Task: estimate the ML-HSE06 result for Cs<sub>4</sub>CuSb<sub>2</sub>Br<sub>12</sub> (space group #12).
Answer: estimated band gap 0.64 eV